Surrogate-model predictions

{"formula": "θ-Al2O3", "case": "rhenium replacing an aluminum atom paired with titanium at an aluminum site", "xc": "ML-HSE06", "remark": "shallow levels aren't counted", "transition level below conduction band (+3/+2) [eV]": 4.81}
{"formula": "monoclinic HfO2", "case": "Y_Hf-O_i pair", "xc": "surrogate HSE06", "remark": "shallow levels aren't counted", "transition level above valence band (0/-1) [eV]": 1.21}
{"formula": "baddeleyite (ZrO2)", "case": "Zr vacancy beside a La_Zr substitution", "xc": "estimated HSE06", "remark": "shallow levels aren't counted", "-1/-3 charge-state transition energy above the VBM [eV]": 2.13}
{"formula": "4H-SiC", "case": "Mg atom occupying a Si site next to a N atom at an interstitial site", "xc": "ML-HSE06", "energy released by the reaction Mg_Si(0) + N_i(+1) → Mg_Si–N_i(+1) [eV]": 2}